Machine-learning estimates, not calculations

ML-HSE06 run on o-HfO2 (Pca21), one Lu atom in place of a host Hf atom and the F_i defect on neighbouring sites finished: binding energy (positive if they attract) (Fermi level at mid-gap) = 0.17 eV
ML-estimated HSE06 run on zinc-blende GaAs, Sc at a Ga site beside S replacing an As atom finished: binding energy (positive if they attract) (between neutral defects) = 0.28 eV
estimated HSE06 run on beta-SiC, complex of fluorine substituting for silicon and manganese replacing a silicon atom finished: defect-pair binding energy for F_Si(+1) + Mn_Si(+1) → F_Si–Mn_Si(+2) = 0.73 eV
surrogate HSE06 run on bulk 2H-MoS2, O_i interstitial beside a Ga_Mo substitution finished: binding energy of the complex formed via Ga_Mo(0) + O_i(0) → Ga_Mo–O_i(0) = 0.34 eV